Estimates, from a fitted model

# ML-estimated fundamental band gap [electron volts]; ML-estimated bulk modulus [GPa]
KSrC0.8V0.2O3F: 3.97 52
Ag0.1As0.9RuS: 1.16 143
GdV2DyO8: 3.60 126
CsTi0.6W1.4O6: 3.33 75
K2Sr2B11HO20: 4.76 37.4
Ga0.3Zn0.74P0.26S0.7: 2.72 75
GeSO5 [Pnma]: 5.90 62
LiSrBSe3: 2.87 32.1